Surrogate-model predictions

ML-predicted r2SCAN+rVV10 run on P-3m1 SiTe2(01-11) on P3121 Te(10-10) (remark: this method failed a lab check: work of separation) finished: interface separation energy = 0.22 J m⁻²
ML-predicted r2SCAN+rVV10 run on NdTe(100) covered by Yb(110) finished: interface separation energy = 1.03 J m⁻²
ML-predicted r2SCAN+rVV10 run on P63/mmc Ru(10-10) on P63/mmc ZrNi3(10-10) finished: interface separation energy = 5.88 J m⁻²
ML-predicted r2SCAN+rVV10 run on Bi(011̄2) covered by Nb₅N₆(101̄0) finished: interface separation energy = 1.88 J m⁻²
ML-predicted r2SCAN+rVV10 run on Fm-3m SrS(100) on Fd-3m C(111) finished: interface separation energy = 1.08 J m⁻²
ML-predicted r2SCAN+rVV10 run on P-3m1 Ta2C(10-10) on Cmc21 Ag2GeS3(100) (remark: this method failed a lab check: work of separation) finished: interface separation energy = 2.86 J m⁻²
ML-predicted r2SCAN+rVV10 run on CaCl₂(110) covered by Sm₂O₂Te(103) finished: interface separation energy = 0.73 J m⁻²
ML-predicted r2SCAN+rVV10 run on LiF(100) covered by ScPtSb(100) finished: interface separation energy = 0.32 J m⁻²
ML-predicted r2SCAN+rVV10 run on Li(100) covered by ZrAl₃(001) finished: interface separation energy = 1.91 J m⁻²
ML-predicted r2SCAN+rVV10 run on hexagonal Si₃N₄(101̄0) covered by TmIn₃(110) (remark: this method failed a lab check: work of separation) finished: interface separation energy = 2.37 J m⁻²
ML-predicted r2SCAN+rVV10 run on Pm-3m SrTl(100) on I-43d Y2C3(100) finished: interface separation energy = 1.71 J m⁻²
ML-predicted r2SCAN+rVV10 run on Sc(0001)/FeSi-type CoSi(001) interface (remark: this method has passed no lab check, and failed one on pairs that react) finished: work of interfacial separation per unit area = 3.93 J m⁻²